P4₁2₁2 TeO₂ (110)/P-3m1 HfS₂ (0001) stack by ML-r2SCAN+rVV10 (remark: this method failed a lab check) → work of separation 0.2 J/m²
Pa-3 PdAs₂ (110)/P6₃mc CdS (0001)B stack, fit 2 by ML-r2SCAN+rVV10 (remark: this method failed a lab check) → work of separation 0.9 J/m²
F-43m InSb(110) on Fm-3m CaSe(100) by ML-r2SCAN+rVV10 (remark: this method failed a lab check) → work of separation 0.3 J/m²
Pm-3m ThRh₃ (111)/P6₃/mmc MoS₂ (0001) stack by ML-r2SCAN+rVV10 (remark: this method failed a lab check) → work of separation 1.5 J/m²
Fm-3m Ag (110)/Pbam PbZrO₃ (011) stack by ML-r2SCAN+rVV10 (remark: this method failed a lab check) → work of separation 0.9 J/m²
Pa-3 PdAs2(110) on Pm-3m CsPbCl3(100) by ML-r2SCAN+rVV10 (remark: this method failed a lab check) → work of separation 0.4 J/m²
P6₃/mmc InGaO₃ (0001)/P-3m1 Pr₂O₂Se (0001) stack by ML-r2SCAN+rVV10 (remark: this method failed a lab check) → work of separation 1.4 J/m²
Pnma Ru₄Si₃ (001)/P4/mmm NbIr (101) stack by ML-r2SCAN+rVV10 (remark: this method failed a lab check) → work of separation 4.5 J/m²
P2₁/c SrBiO₃ (011)/C2/c SnNb₂O₆ (100) stack by ML-r2SCAN+rVV10 (remark: this method failed a lab check) → work of separation 1.3 J/m²
P4/nmm TaMoN (001)/P-3m1 CaMg₂Sb₂ (10-11) stack by ML-r2SCAN+rVV10 (remark: this method failed a lab check) → work of separation 0.9 J/m²
I4/m Nb₂₁S₈ (110)/F-43m LuNiSb (110) stack, fit 3 by ML-r2SCAN+rVV10 (remark: this method failed a lab check) → work of separation 2.8 J/m²
Pm-3m HoHg(100) on I41/amd YPO4(100) by ML-r2SCAN+rVV10 (remark: this method failed a lab check) → work of separation 1.4 J/m²